Output of a DFT surrogate for possibly hypothetical materials (not calculations)

When CeCaAl4Ge2 (space group R-3m) is calculated with ML-r²SCAN, the inverse volume compressibility is 65 GPa.